Within ML-r²SCAN+rVV10, TcAgKBr6 (P312) is found to have an average electron effective mass of 7.1 m₀.
Within ML-r²SCAN+rVV10, a Cr (110) coating on rock salt-structured ZrC (110) (remark: this method failed a lab check) is found to have a work of separation W_sep of 4.35 J/m².
Within an ML model of a dielectric-dependent hybrid with spin–orbit coupling, the β-(Al0.375Ga0.625)2O3/β-(Al0.625Ga0.375)2O3 interface grown on β-Al1.5Ga0.5O3(010) (remark: this method failed a lab check) is found to have a valence-band offset (β-Al0.75Ga1.25O3 minus β-Al1.25Ga0.75O3) of 0.10 eV.
Within ML-r2SCAN, Ti4Mn2InSn (P-4m2) is found to have a Drude plasma energy ħΩ_p of 2.61 eV.
Within ML-r²SCAN+rVV10, Mo2Bi6Ba6NO11 (Fm-3m) is found to have an incompressibility of 73 GPa.
MoCaOF4 (P3m1) was studied in ML-HSE06, where its predicted energy band gap equals 2.14 eV.
Within ML-r2SCAN, Si (001) covered by Rh3Te2 is found to have an interface energy per unit area of -0.79 J/m².
The (0001) surface plane of TiLi8O6 (R-3) was studied in ML-r2SCAN, where its γ_surf equals 0.55 J/m².